Surrogate-model predictions

* hexagonal NiSb(0001) on a tetragonal CuAu(110) substrate: ML-estimated r2SCAN+rVV10 interface separation energy 2.9 J/m2
* cubic Nb3Al2C(100) on a HfO2(001) [Pbca] substrate: ML-estimated r2SCAN+rVV10 (remark: this method failed a lab check: work of separation) interface separation energy 2.3 J/m2
* hexagonal AuSn(10-11) on a tetragonal Rb2HgO2(001) substrate: ML-estimated r2SCAN+rVV10 (remark: this method failed a lab check: work of separation) interface separation energy 0.4 J/m2
* columbite-type CaNb2O6(100) on a cubic K2SiF6(110) substrate: ML-estimated r2SCAN+rVV10 interface separation energy 0.5 J/m2
* CrB-type TaB(010) on a cubic HoTl(111) substrate: ML-estimated r2SCAN+rVV10 interface separation energy 3.5 J/m2
* orthorhombic Ca2SnO4(010) on a zircon-type ZrSiO4(100) substrate: ML-estimated r2SCAN+rVV10 interface separation energy 2.4 J/m2
* face-centered cubic Al(110) on a Nowotny–Juza LiZnP(110) substrate: ML-estimated r2SCAN+rVV10 (remark: this method failed a lab check: work of separation) interface separation energy 1.1 J/m2
* CuAu-type NbIr(110) on an orthorhombic Bi2TeO5(100) substrate: ML-estimated r2SCAN+rVV10 (remark: this method failed a lab check: work of separation) interface separation energy 2.2 J/m2
* P63/mmc Tm(0001) on Pnma ZrGe(001): ML-estimated r2SCAN+rVV10 interface separation energy 2.8 J/m2
* PtSi(111) (MnP structure)/Cu(001) interface: ML-estimated r2SCAN+rVV10 (remark: this method has passed no lab check, and failed one on pairs that react) work of interfacial separation per unit area 2.9 J/m2
* orthorhombic RuB2(110) on a hexagonal Ta2GaC(0001) substrate: ML-estimated r2SCAN+rVV10 interface separation energy 5.7 J/m2
* orthorhombic AgCu2PS4(010) on an orthorhombic Cu2ZnSiS4(010) substrate: ML-estimated r2SCAN+rVV10 interface separation energy 0.8 J/m2
* tetragonal Ta2B(101) on a L12 ScRh3(100) substrate: ML-estimated r2SCAN+rVV10 interface separation energy 5.6 J/m2
* Cu3Au-type HfIr3(110) on a cubic CaS(100) substrate: ML-estimated r2SCAN+rVV10 (remark: this method failed a lab check: work of separation) interface separation energy 1.6 J/m2
* I4/mmm SnF4(001) on I-42d CdSiAs2(101): ML-estimated r2SCAN+rVV10 interface separation energy 0.4 J/m2
* P21/m TaS3(10-1) on Pnma Ca2SiO4(100): ML-estimated r2SCAN+rVV10 (remark: this method failed a lab check: work of separation) interface separation energy 0.5 J/m2